Surrogate-model predictions for possibly hypothetical materials.

LiCrMo2O8 [P-1, #2]; ML-r2SCAN+U and HSE06; static dielectric constant ε0: 9
Ni3Sn4 on an AlP(001) substrate; ML-r2SCAN with HSE06 band edges (remark: this method failed a lab check); Schottky barrier Φn: 0.8 eV
Cs2AgPbBr5 [Cmc21, #36]; ML-r2SCAN+rVV10; estimated E_gap: 2.8 eV
BiSc0.75In0.25O3/BaHf0.5Sn0.5O3 on PbZrO3(001); an ML model of a dielectric-dependent hybrid+SOC (remark: this method failed a lab check); conduction band offset of BaHf0.5Sn0.5O3 with respect to BiSc0.75In0.25O3: 2.1 eV
(121) CsBeVS3 surface [Pnma, #62], from the bulk band edges; ML-HSE06 hybrid DFT; ionization potential: 5.2 eV
TaVO4F2 [P1]; ML-r2SCAN meta-GGA; me*: 1.4 m₀
silver-tellurium-selenium glass (15 at.% Ag, 38 at.% Te and 47 at.% Se); ML-r2SCAN+rVV10 (remark: a learned potential made the glass); E: 24 GPa
Ce2CdO2S2 [P42/nmc]; ML-r2SCAN+U and HSE06; static dielectric constant ε0: 22
ZnSe [P63mc, #186], F_Se center; ML-HSE06 hybrid DFT (remark: further charges may be stable); ε(0/1−) − Ev: 2.0 eV
BaAg2Si2 [I4/mmm], neutral Ba vacancy, Ba-rich; ML-r2SCAN meta-GGA; formation energy E_f: 4.0 eV
amorphous As10Se63Te27; ML-r2SCAN with HSE06's shift (remark: a learned potential made the glass; this method failed a lab check); estimated E_Tauc: 1.0 eV
Sr5Pb2GaBr16 [Cm, #8]; ML-HSEsol; estimated E_gap: 2.1 eV